{"compound": "Im3̄m Cs (111) deposited on P2₁/c HfO₂ (111̄)", "method": "ML-r2SCAN+rVV10", "remark": "this method failed a lab check", "ideal work of separation (W_sep) [J/m²]": 0.38}